Rough figures, taken from calculations and perturbed at random

{"compound": "cubic BN", "system": "Cl_i with charge -1", "method": "approximate HSE06", "remark": "The final single points moved r2SCAN's barrier by +0.13 eV, so it depends on the k-points, or on which electronic state a run finds; At the highest saddle the closed shell isn't the lowest electronic state; If the spin changes on the way, to 2 unpaired electrons, the barrier in r2SCAN in the smaller cell could be as low as 2.69 eV", "activation energy for migration (in all three dimensions) [eV]": 2.72}
{"compound": "ZrSiO4", "space_group": "I41/amd", "system": "interstitial zinc diffusion, zircon-type, charge +2", "method": "approximate r2SCAN", "migration energy (along [0 0 1]) [eV]": 0.01}
{"compound": "Al2O3", "system": "interstitial As, q = -1, corundum", "method": "approximate r2SCAN", "long-range migration barrier (in all three dimensions) [eV]": 1.17}
{"compound": "zinc-blende AlAs", "system": "Ni on interstitial sites carrying total charge 0", "method": "approximate r2SCAN", "migration barrier (in all three dimensions) [eV]": 0.25}